Estimated by a model fitted to DFT

Calculations on C on Hf's site next to Ta on Hf's site in monoclinic HfO2 (space group P21/c) with ML-HSE06 hybrid DFT yield a binding energy (positive if they attract) (C_Hf(+1) + Ta_Hf(+1) → C_Hf–Ta_Hf(+2)) of 0.29 eV.